Estimated by a model fitted to DFT

Task: estimate the estimated HSE result for C on Hf's site next to Si on Hf's site in HfO2 (Pca21) (remark: shallow levels aren't counted).
Answer: (+2/+1) defect level above the top of the valence band 0.83 eV

Q: What does ML-estimated r²SCAN give for interstitial sulfur diffusion in silica (P3_221) (α-quartz, charge state +1)?
A: The migration barrier is 0.8 eV.

Task: estimate the ML-predicted r²SCAN result for interstitial arsenic diffusion in silicon carbide (F-43m) (3C, charge state 0).
Answer: migration barrier 1.79 eV

Q: What does estimated HSE give for Re on Ti's site next to a vacancy of Ti in tetragonal SrTiO3 (I4/mcm) (remark: shallow levels aren't counted)?
A: The (−2/−3) defect level above the top of the valence band is 2.89 eV.

Q: What does ML-estimated HSE give for the complex formed by an indium atom occupying a zirconium lattice site and a manganese atom occupying a zirconium lattice site in monoclinic zirconia (remark: shallow levels aren't counted)?
A: The (−1/−2) defect level above the top of the valence band is 2.17 eV.

Q: What does ML-HSE give for Ga on Si's site next to W on Si's site in HfSiO4 (I41/amd)?
A: The E_bind (isolated defects minus complex) for Ga_Si^-1 + W_Si^-1 → (Ga_Si–W_Si)^-2 is -0.3 eV.

Q: What does surrogate HSE give for C on Si's site next to interstitial Mn in zinc-blende SiGe (F-43m) (an ordered alloy)?
A: The E_bind (isolated defects minus complex) for C_Si^0 + Mn_i^+2 → (C_Si–Mn_i)^+2 is 0.25 eV.

Task: estimate the estimated HSE result for the complex formed by a boron atom occupying a zirconium lattice site and a carbon atom occupying a zirconium lattice site in ordered Hf0.5Zr0.5O2 (Pc) (ordered alloy structure).
Answer: E_bind (isolated defects minus complex) for B_Zr^+1 + C_Zr^+2 → (B_Zr–C_Zr)^+3 1.64 eV

Q: What does ML-HSE give for the complex formed by a calcium atom occupying an aluminum lattice site and cobalt at an interstitial site in rhombohedral lanthanum aluminate (remark: shallow levels aren't counted)?
A: The (−1/−2) defect level above the top of the valence band is 5.2 eV.

Q: What does ML-estimated HSE give for the complex formed by the nitrogen vacancy and a gallium interstitial in wurtzite gallium nitride (P6_3mc)?
A: The E_bind (isolated defects minus complex) for V_N^-1 + Ga_i^+1 + e⁻ → (V_N–Ga_i)^-1 is 3.41 eV.

Q: What does estimated HSE give for Ga on Si's site next to Ti on Si's site in β-Si3N4 (P63/m)?
A: The E_bind (isolated defects minus complex) for Ga_Si^0 + Ti_Si^0 → (Ga_Si–Ti_Si)^0 is 0.04 eV.

Task: estimate the ML-predicted HSE result for the complex formed by a potassium atom occupying an aluminum lattice site and a tantalum atom occupying an aluminum lattice site in alpha-alumina.
Answer: E_bind (isolated defects minus complex) for K_Al^-2 + Ta_Al^-1 → (K_Al–Ta_Al)^-3 -0.24 eV

Q: What does surrogate HSE give for the complex formed by hydrogen at an interstitial site and potassium at an interstitial site in monoclinic gallium oxide?
A: The E_bind (isolated defects minus complex) for H_i^+1 + K_i^+1 → (H_i–K_i)^+2 is -0.21 eV.

Task: estimate the estimated r²SCAN result for interstitial arsenic diffusion in disilicon dinitride oxide (Cmc2_1) (orthorhombic, charge state +3).
Answer: migration barrier 1 eV

Q: What does ML-HSE give for the complex formed by a phosphorus atom occupying a boron lattice site and a tungsten atom occupying a boron lattice site in h-boron nitride?
A: The E_bind (isolated defects minus complex) for P_B^+2 + W_B^+1 → (P_B–W_B)^+3 is -1.41 eV.

Task: estimate the surrogate HSE result for the complex formed by a substitutional carbon atom and a substitutional tellurium atom in α-germanium (remark: shallow levels aren't counted).
Answer: (+2/+1) defect level above the top of the valence band 0.37 eV